Surrogate-model predictions

## film of B2 PrMg(111) on rhombohedral nickel bromide (0001)
ML-estimated r2SCAN+rVV10 results
remark: this method failed a lab check: work of separation
work of separation: 1.1 J/m²

## film of trigonal silicon nitride (10-10) on tetragonal nickel fluoride (100)
ML-estimated r2SCAN+rVV10 results
work of separation: 2.4 J/m²

## P4/mbm Hf3Si2(110) on F-43m BeSe(110)
ML-estimated r2SCAN+rVV10 results
remark: this method failed a lab check: work of separation
work of separation: 2.1 J/m²

## film of pyrochlore bismuth iridate (110) on cubic hafnium oxide (110)
ML-estimated r2SCAN+rVV10 results
remark: this method failed a lab check: work of separation
work of separation: 3.4 J/m²

## film of tetragonal Cu2HgSiTe4(110) on monoclinic SrBi2O4(100)
ML-estimated r2SCAN+rVV10 results
work of separation: 0.4 J/m²

## film of tetragonal barium tritelluride (100) on rhombohedral strontium nitride iodide (10-14)
ML-estimated r2SCAN+rVV10 results
work of separation: 0.6 J/m²

## film of hexagonal aluminum diboride (10-12) on cubic ruthenium aluminide (111)
ML-estimated r2SCAN+rVV10 results
work of separation: 5.3 J/m²

## Pbcn W2C(101) on Fm-3m PbS(110)
ML-estimated r2SCAN+rVV10 results
remark: this method failed a lab check: work of separation
work of separation: 2.1 J/m²

## Cmc21 BaZnF4(010) on I-42d CuAlTe2(110)
ML-estimated r2SCAN+rVV10 results
work of separation: 0.7 J/m²

## hafnium(0001) deposited on vanadium disilicide (11−21)
ML-estimated r2SCAN+rVV10 results
remark: this method has passed no lab check, and failed one on pairs that react
work of separation: 4.2 J/m²

## film of δ-Ni2Si(001) on Heusler Co2MnSn(110)
ML-estimated r2SCAN+rVV10 results
work of separation: 3.5 J/m²

## I-42d AgAlSe2(101) on P63/mmc AgCoO2(10-10)
ML-estimated r2SCAN+rVV10 results
work of separation: 1.2 J/m²